A fitted model's guesses for materials that may not exist (not calculations):

| compound | symmetry | theory | real part of the refractive index |
|---|---|---|---|
| Sb2O5 | C2 | ML-HSE06 | 1.99 |
| Sr3IrO6 | R-3 | ML-HSE06 | 2.04 |
| Sr4PtHf2O10 | Cmce | ML-r2SCAN | 2.09 |
| HTaN2 | R-3m | ML-HSE06, of the electrons alone, at long wavelengths | 2.71 |
| Li2P4O11 | C2/m | ML-r²SCAN, of the electrons alone, at long wavelengths | 1.554 |
| Ba2F3Br | P-3m1 | ML-r2SCAN | 1.615 |
| BaLaAgS3 | P21/m | ML-HSE06 | 2.32 |
| Li2SnBr6 | P4/mnc | ML-HSE06 | 1.91 |